Estimated by a model fitted to DFT

Task: estimate the ML-estimated DFT-HSE06 result for interstitial Si next to the Li interstitial (Si_i–Li_i) in Si (remark: shallow levels aren't counted).
Answer: acceptor level (0/−) above E_v 0.88 eV

Task: estimate the ML-DFT-HSE06 result for a Ta dopant on a Ga site next to a S dopant on a N site (Ta_Ga–S_N) in GaN (remark: shallow levels aren't counted).
Answer: triple donor level (3+/2+) above E_v 1.77 eV

Q: What does surrogate DFT-HSE06 give for a Se dopant on an As site next to an O dopant on an As site (Se_As–O_As) in GaAs?
A: The pairing energy (E_F = E_v + E_g/2, positive means attraction) is 0.12 eV.

Q: What does ML-DFT-HSE06 give for a C dopant on an Al site next to an As dopant on a N site (C_Al–As_N) in AlN (remark: shallow levels aren't counted)?
A: The triple acceptor level (2−/3−) above E_v is 5.02 eV.